Rough figures, taken from calculations and perturbed at random.

We consider substitutional In on Ge or Si sites at the Si₀.₇₅Ge₀.₂₅/Si(001) interface (sheet concentration of 0.84×10¹⁴ atoms/cm²) (remark: the alloy is an ordered stand-in), for which the approximate r²SCAN segregation energy E_seg from the Si₀.₇₅Ge₀.₂₅ interior is about 0.04 eV.
In the approximate HSE06 description of Cu as an interstitial at the interface of Si0.5Ge0.5 on Si(001) (1.69×10¹⁴ per cm²) (remark: another sort of site lies lower; the alloy is an ordered stand-in), the E_seg (from bulk Si) is 0.0 eV.
The approximate r²SCAN functional places the segregation energy E_seg from the Si₀.₅Ge₀.₅ interior for Te in place of Ge or Si at the interface of Si0.5Ge0.5 on Si(110) (0.6×10¹⁴ per cm²) (remark: the alloy is an ordered stand-in) at about -0.01 eV.
Question: For Be incorporated on Ga or In sites at the In₀.₅Ga₀.₅As/InP(001) heterojunction interface (sheet concentration of 0.72×10¹⁴ atoms/cm²), what is the segregation energy E_seg from the In₀.₅Ga₀.₅As interior in approximate r²SCAN? Answer: about -0.02 eV.
Using approximate r²SCAN, we find that the E_seg (from bulk Si) for substitutional Bi on Ge or Si sites at the Si₀.₅Ge₀.₅/Si(111) interface (sheet concentration of 1.95×10¹⁴ atoms/cm²) (remark: the alloy is an ordered stand-in) is about -0.04 eV.
Using approximate r²SCAN, we find that the E_seg (from bulk Si) for Sn replacing Ge or Si at the interface between Ge and the Si(111) substrate (sheet concentration of 0.65×10¹⁴ atoms/cm²) is 0.0 eV.
Next is an interstitial O atom at the GaP-on-Si(001) interface (sheet concentration of 1.69×10¹⁴ atoms/cm²), where approximate HSE06 puts the segregation energy E_seg from the GaP interior at -1.5 eV.
The approximate r²SCAN number for the segregation energy E_seg from the Si₀.₅Ge₀.₅ interior of substitutional Se on Ge or Si sites at the Si₀.₅Ge₀.₅/Si(111) interface (sheet concentration of 0.65×10¹⁴ atoms/cm²) (remark: the alloy is an ordered stand-in) is -0.08 eV.
The segregation energy E_seg from the InP interior obtained with approximate r²SCAN for Te incorporated on As or P sites at the In₀.₅Al₀.₅As/InP(001) heterojunction interface (sheet concentration of 1.43×10¹⁴ atoms/cm²) is 0.0 eV.
In the approximate r²SCAN description of substitutional In on Ge or Si sites at the Si₀.₅Ge₀.₅/Si(110) interface (sheet concentration of 1.19×10¹⁴ atoms/cm²) (remark: the alloy is an ordered stand-in), the E_seg (from bulk Si) is -0.23 eV.
For the E_seg (from bulk Ge) for S replacing Ge or Si at the interface between Ge and the Si(001) substrate (sheet concentration of 0.84×10¹⁴ atoms/cm²), the approximate r²SCAN value is about -0.1 eV.
The approximate r²SCAN value of the segregation energy E_seg from the In₀.₂₅Ga₀.₇₅As interior for F as an interstitial at the interface of In0.25Ga0.75As on GaAs(001) (1.56×10¹⁴ per cm²) is about 0.03 eV.
In approximate r²SCAN, the E_seg (from bulk Si) associated with substitutional N on Ge or Si sites at the Si₀.₇₅Ge₀.₂₅/Si(001) interface (sheet concentration of 1.69×10¹⁴ atoms/cm²) (remark: another sort of site lies lower; the alloy is an ordered stand-in; a nearly equal site gives another shift) is about -0.18 eV.
Approximate r²SCAN segregation energy E_seg from the In₀.₅Ga₀.₅P interior for substitutional Mg on the Al, Ga or In site at the In₀.₅Al₀.₅P/In₀.₅Ga₀.₅P(001) heterointerface (sheet concentration of 0.78×10¹⁴ atoms/cm²): about 0.0 eV.
For Bi in place of Ge or Si at the interface of Ge on Si(001) (1.69×10¹⁴ per cm²), we find the approximate r²SCAN E_seg (from bulk Ge) to be about -0.10 eV.
